Estimated by a model fitted to DFT

{"compound": "R-3m AgScO2(01-12) on I4/m Ga2Te5(101)", "method": "ML-r²SCAN+rVV10", "work of separation [J/m²]": 0.41}
{"compound": "Pt2B(10-10) on a Ti6O(0001) substrate", "method": "ML-r²SCAN+rVV10", "work of separation [J/m²]": 5.53}